# Predictions of a model fitted to DFT for possibly hypothetical materials (not simulated directly)

According to ML-r²SCAN shifted to the HSE06 gap, Nd2CePtO6 (Fm-3m) has a direct absorption coefficient at 589 nm of 1.1 per μm.